According to ML-r2SCAN, Mg3P2O8 (space group Cmce) has a vibrational free energy at 1000 K of -125 meV/atom.
At the ML-r2SCAN level, Sb3In5S12 (space group Ia-3d) shows a vibrational free energy at 1000 K of -410 meV/atom.
According to ML-r2SCAN, BaSb2Sn4O12 (space group I4/m) has a vibrational free energy at 1000 K of -246 meV/atom.
At the ML-r2SCAN level, CuSbTe (space group P-3m1) shows a vibrational free energy at 1000 K of -505 meV/atom.
At the ML-r2SCAN level, Cu3WO6 (space group Pa-3) shows a vibrational free energy at 1000 K of -239 meV/atom.
According to ML-r2SCAN, antifluorite K2S has a vibrational free energy at 1000 K of -454 meV/atom.
At the ML-r2SCAN level, RaBe(PO4)F (space group Cc) shows a vibrational free energy at 1000 K of -186 meV/atom.
According to ML-r2SCAN+rVV10, HgIn4Te3 (space group P2/c) has a vibrational free energy at 1000 K of -600 meV/atom.
According to ML-r2SCAN+rVV10, AgInTeSe (space group Cc) has a vibrational free energy at 1000 K of -529 meV/atom.
According to ML-r2SCAN+U, SrNiGe2O6 (space group C2/c) has a vibrational free energy at 1000 K of -211 meV/atom.
According to ML-r2SCAN, Ca3Zn3(SeO6)(PO4)2 (space group P321) has a vibrational free energy at 1000 K of -207 meV/atom.
According to ML-r2SCAN, CaCuZn14O16 (space group Pmmm) has a vibrational free energy at 1000 K of -257 meV/atom.
At the ML-r2SCAN level, HfCoGe2 (space group Cmmm) shows a vibrational free energy at 1000 K of -386 meV/atom.
At the ML-r2SCAN level, Cs3YCr15GeTe27 (space group P3m1) shows a vibrational free energy at 1000 K of -477 meV/atom.
According to ML-r2SCAN, Cr2Ge3Te3O15 (space group P-3) has a vibrational free energy at 1000 K of -194 meV/atom.
According to ML-r2SCAN, Sc3AlTiS7 (space group P6_3) has a vibrational free energy at 1000 K of -303 meV/atom.